Q: What does ML-r²SCAN give for Nb$_{4}$Hf$_{2}$C$_{3}$S$_{3}$ [C2/c]?
A: The predicted energy band gap is 0.00 eV.